Estimates from a network trained on simulations for known or invented materials:

According to ML-r2SCAN+U, LiBiSe₂O₇ [R3̄m] has a conduction-band effective mass of 1.09 m_0.
According to ML-r2SCAN+rVV10, PuKRb₂Br₆ [Fm3̄m] has a conduction-band effective mass of 20.1 m_0.
According to ML-r2SCAN+rVV10, NiTlLaNa₂FrCl₇ [P3] has a conduction-band effective mass of 25.0 m_0.
According to ML-r2SCAN, Pd₂Bi₂O₇ [Fd3̄m] has a conduction-band effective mass of 1.10 m_0.
According to ML-r2SCAN+rVV10, (CH4)2Ge(CH3)S3·2NH3 [P-1] has a conduction-band effective mass of 1.60 m_0.
According to ML-r2SCAN, LaKO₂ [Pnma] has a conduction-band effective mass of 0.83 m_0.
According to ML-r2SCAN+U, AuGeNbO₅ [P3̄] has a conduction-band effective mass of 0.80 m_0.
According to ML-r2SCAN+U, BiSc₃Sr₃F₁₈ [Cm] has a conduction-band effective mass of 11.1 m_0.
According to ML-r2SCAN+rVV10, C₄H₈Br₂O₂Zn [P4₂/nmc] has a conduction-band effective mass of 1.05 m_0.
According to ML-r2SCAN+U, MnAlO₅B [P2₁/c] has a conduction-band effective mass of 5.5 m_0.
At the ML-r2SCAN level, BeRaSiO₄ [Cm] shows a conduction-band effective mass of 0.45 m_0.
At the ML-r2SCAN level, C₉H₁₅CoNO₇P₂ [Cc] shows a conduction-band effective mass of 26.8 m_0.
At the ML-r2SCAN level, K2NHSe2O6 [C2/c] shows a conduction-band effective mass of 1.19 m_0.
According to ML-r2SCAN+rVV10, C₆H₆CuClN₂O [P2₁/c] has a conduction-band effective mass of 5.4 m_0.
At the ML-r2SCAN+U level, RbAs₂MoO₈ [P1̄] shows a conduction-band effective mass of 4.7 m_0.
At the ML-r2SCAN+rVV10 level, PbGa2F8 [C2/c] shows a conduction-band effective mass of 0.98 m_0.